A fitted model's guesses for possibly hypothetical materials (not first-principles results)

Crystal  Symmetry  Functional  Largest spin moment within a sphere [μB]
CrCo2Zn  P4/mmm, No. 123  ML-r²SCAN  1.85